# Machine-learning estimates for real and hypothetical materials (not simulated directly)

With an ML model of a dielectric-dependent hybrid with spin–orbit coupling, we obtain for the PbTiO3/PbTixGe1−xO3 (x = 0.5) heterojunction, (001) orientation, at the in-plane lattice constant of LaInO3 (remark: this method failed a lab check) a CBM of PbTi0.5Ge0.5O3 relative to PbTiO3 of 0.44 eV.
With ML-r2SCAN, we obtain for tetragonal Gd2DySi4BrO11 (space group No. 123) an ε_s of 10.5.
Calculations on a (110)-oriented surface of orthorhombic Fe2GeO5 (space group No. 58) with ML-r2SCAN yield a VBM depth below vacuum of 6.99 eV.
With ML-r2SCAN with HSE06 band edges, we obtain for a La antisite on the Ta site (LaTa) in monoclinic lanthanum tantalate (LaTaO4) (space group No. 13) (under the most favorable growth conditions for the defect) (remark: further charges may be stable) a formation energy ΔE_f with the Fermi level at the center of the bandgap of 1.19 eV.
Calculations on tetragonal CaNi2Co4 (space group No. 139) with ML-r2SCAN yield an E_f of 0.07 eV atom⁻¹.
With ML-r2SCAN, we obtain for hexagonal Ba2AuCd5 (space group No. 176) an E_f of -0.38 eV atom⁻¹.
Calculations on glassy SiTiMgOx (Si:Ti:Mg = 59:27:14) with an ML model of a learned potential yield a mass density of 2.68 g/cm³.
Calculations on KEuPO4 (space group Pnma) with ML-HSE06 yield an estimated band gap of 3.23 eV.